Neural-network predictions for materials that may not exist (not calculations)

With ML-HSE06 with spin–orbit coupling, we obtain for the InxAl1−xAs (x = 0.75)/InxAl1−xSb (x = 0.125) interface, strained to AlAs0.6Sb0.4 (001) (remark: this method failed a lab check) a ΔE_c (In0.125Al0.875Sb relative to In0.75Al0.25As) of 0.7 eV.

Calculations on the InxGa1−xAs (x = 0.3125)/AlAs1−xSbx (x = 0.0625) interface, strained to InP (001) with ML-HSE06 with spin–orbit coupling (remark: this method failed a lab check) yield a ΔE_c (AlAs0.9375Sb0.0625 relative to In0.3125Ga0.6875As) of 0.6 eV.

Calculations on the AlxGa1−xP (x = 0.125)/AlAs1−xPx (x = 0.875) interface, strained to GaP (001) with ML-HSE06 with spin–orbit coupling (remark: this method failed a lab check) yield a ΔE_c (AlAs0.125P0.875 relative to Al0.125Ga0.875P) of -0.6 eV.

With ML-HSE06 with spin–orbit coupling, we obtain for the Si0.75Ge0.15625Sn0.09375/Si1−xGex (x = 0.125) interface, strained to Ge (110) (remark: this method failed a lab check) a ΔE_c (Si0.875Ge0.125 relative to Si0.75Ge0.15625Sn0.09375) of -0.1 eV.

Calculations on In0.5625Al0.1875Ga0.25As/AlAs0.9375Sb0.0625 on GaAs(001) with ML-HSE06 with spin–orbit coupling (remark: this method failed a lab check) yield a ΔE_c (AlAs0.9375Sb0.0625 relative to In0.5625Al0.1875Ga0.25As) of 0.3 eV.

With ML-HSE06 with spin–orbit coupling, we obtain for the AlAs1−xPx (x = 0.625)/Ge1−xSnx (x = 0.03125) interface, strained to GaAs (001) (remark: this method failed a lab check) a ΔE_c (Ge0.96875Sn0.03125 relative to AlAs0.375P0.625) of 0.3 eV.

Calculations on the MgS1−xTex (x = 0.625)/AlSb interface, strained to GaSb (001) with ML-HSE06 with spin–orbit coupling (remark: this method failed a lab check) yield a ΔE_c (AlSb relative to MgS0.375Te0.625) of 0.1 eV.

Calculations on the MgS/ZnS1−xSex (x = 0.5) interface, strained to AlAs (001) with ML-HSE06 with spin–orbit coupling (remark: this method failed a lab check) yield a ΔE_c (ZnS0.5Se0.5 relative to MgS) of -0.5 eV.

Calculations on the InxGa1−xAs (x = 0.75)/In0.0625Ga0.9375As0.3125Sb0.6875 interface, strained to InP (001) with ML-HSE06 with spin–orbit coupling (remark: this method failed a lab check) yield a ΔE_c (In0.0625Ga0.9375As0.3125Sb0.6875 relative to In0.75Ga0.25As) of 0.7 eV.

With ML-HSE06 with spin–orbit coupling, we obtain for the In0.6875Ga0.3125P0.9375Sb0.0625/InxAl1−xP (x = 0.25) interface, strained to GaAs0.375P0.625 (110) (remark: this method failed a lab check) a ΔE_c (In0.25Al0.75P relative to In0.6875Ga0.3125P0.9375Sb0.0625) of 0.1 eV.

Calculations on the ZnxCd1−xSe (x = 0.1875)/InxAl1−xP (x = 0.6875) interface, strained to AlAs0.375Sb0.625 (001) with ML-HSE06 with spin–orbit coupling (remark: this method failed a lab check) yield a ΔE_c (In0.6875Al0.3125P relative to Zn0.1875Cd0.8125Se) of 0.6 eV.

With ML-HSE06 with spin–orbit coupling, we obtain for the InxGa1−xAs (x = 0.125)/Ge interface, strained to GaAs (001) (remark: this method failed a lab check) a ΔE_c (Ge relative to In0.125Ga0.875As) of 0.1 eV.

With ML-HSE06 with spin–orbit coupling, we obtain for In0.3125Ga0.6875As/In0.125Ga0.875As0.5P0.5 on InP(001) (remark: this method failed a lab check) a ΔE_c (In0.125Ga0.875As0.5P0.5 relative to In0.3125Ga0.6875As) of 0.4 eV.

Calculations on the InAs1−xSbx (x = 0.1875)/AlAs1−xSbx (x = 0.875) interface, strained to GaSb (001) with ML-HSE06 with spin–orbit coupling (remark: this method failed a lab check) yield a ΔE_c (AlAs0.125Sb0.875 relative to InAs0.8125Sb0.1875) of 1.3 eV.

With ML-HSE06 with spin–orbit coupling, we obtain for the In0.125Al0.8125Ga0.0625N/In0.25Al0.6875Ga0.0625N interface, strained to GaN (0001) (remark: this method failed a lab check) a ΔE_c (In0.25Al0.6875Ga0.0625N relative to In0.125Al0.8125Ga0.0625N) of -0.5 eV.

With ML-HSE06 with spin–orbit coupling, we obtain for the In0.25Al0.75As0.4375P0.5625/InxGa1−xAs (x = 0.25) interface, strained to In0.375Al0.625As (001) (remark: this method failed a lab check) a ΔE_c (In0.25Ga0.75As relative to In0.25Al0.75As0.4375P0.5625) of -0.5 eV.

Calculations on the InP/In0.875Al0.125As0.6875P0.3125 interface, strained to GaSb (001) with ML-HSE06 with spin–orbit coupling (remark: this method failed a lab check) yield a ΔE_c (In0.875Al0.125As0.6875P0.3125 relative to InP) of -0.2 eV.

With ML-HSE06 with spin–orbit coupling, we obtain for GaN/Mg0.0625Zn0.9375O on GaN(10−10) (remark: this method failed a lab check) a ΔE_c (Mg0.0625Zn0.9375O relative to GaN) of -0.3 eV.

With ML-HSE06 with spin–orbit coupling, we obtain for the ZnxCd1−xSe (x = 0.4375)/HgxZn1−xS (x = 0.125) interface, strained to Zn0.75Mg0.25S (001) (remark: this method failed a lab check) a ΔE_c (Hg0.125Zn0.875S relative to Zn0.4375Cd0.5625Se) of 0.4 eV.

Calculations on In0.3125Al0.6875As0.375P0.625/Al0.625Ga0.375As on InP(001) with ML-HSE06 with spin–orbit coupling (remark: this method failed a lab check) yield a ΔE_c (Al0.625Ga0.375As relative to In0.3125Al0.6875As0.375P0.625) of 0.1 eV.

Calculations on In0.25Ga0.75As0.0625Sb0.9375/Hg0.125Zn0.25Cd0.3125Mg0.3125Se on In0.0625Al0.9375Sb(001) with ML-HSE06 with spin–orbit coupling (remark: this method failed a lab check) yield a ΔE_c (Hg0.125Zn0.25Cd0.3125Mg0.3125Se relative to In0.25Ga0.75As0.0625Sb0.9375) of -0.1 eV.

With ML-HSE06 with spin–orbit coupling, we obtain for the GaAs1−xSbx (x = 0.6875)/Al0.5625Ga0.4375As0.0625Sb0.9375 interface, strained to GaSb (001) (remark: this method failed a lab check) a ΔE_c (Al0.5625Ga0.4375As0.0625Sb0.9375 relative to GaAs0.3125Sb0.6875) of 0.7 eV.

With ML-HSE06 with spin–orbit coupling, we obtain for the AlxGa1−xSb (x = 0.4375)/GaSb interface, strained to In0.125Al0.875Sb (001) (remark: this method failed a lab check) a ΔE_c (GaSb relative to Al0.4375Ga0.5625Sb) of -0.4 eV.

Calculations on the Si0.375Ge0.5Sn0.125/Si1−xGex (x = 0.15625) interface, strained to Si0.5625Ge0.4375 (001) with ML-HSE06 with spin–orbit coupling (remark: this method failed a lab check) yield a ΔE_c (Si0.84375Ge0.15625 relative to Si0.375Ge0.5Sn0.125) of -0.3 eV.